# Machine-learning estimates for possibly hypothetical materials (not calculations)

## InGaAs (In fraction 0.5625)–Al0.4375Ga0.5625As0.125Sb0.875 heterointerface on a (001) InP substrate
ML-HSE06+SOC results
estimated Eg(In0.5625Ga0.4375As): 0.59 eV

## GaAsP (P fraction 0.3125)–Ge heterointerface on a (110) In0.375Al0.625As substrate
ML-HSE06+SOC results
estimated Eg(GaAs0.6875P0.3125): 0.77 eV

## CdSe–Cd0.25Mg0.75S0.1875Te0.8125 heterointerface on a (110) InAs substrate
ML-HSE06+SOC results
estimated Eg(CdSe): 1.39 eV

## InAlAs (In fraction 0.125)–GaAs heterointerface on a (001) AlAs0.25Sb0.75 substrate
ML-HSE06+SOC results
estimated Eg(In0.125Al0.875As): 1.36 eV

## AlAsP (P fraction 0.375)–ZnSe heterointerface on a (001) GaAs substrate
ML-HSE06+SOC results
estimated Eg(AlAs0.625P0.375): 1.95 eV

## InAs0.3125P0.6875/Al0.5625Ga0.4375As0.4375Sb0.5625 on InP(001)
ML-HSE06+SOC results
estimated Eg(InAs0.3125P0.6875): 1.01 eV

## GaAs/In0.125Al0.25Ga0.625As on GaAs(001)
ML-HSE06+SOC results
estimated Eg(GaAs): 1.30 eV

## SiGe (Ge fraction 0.875)–Zn0.5625Cd0.4375S0.875Te0.125 heterointerface on a (001) GaAs substrate
ML-HSE06+SOC results
estimated Eg(Si0.125Ge0.875): 0.82 eV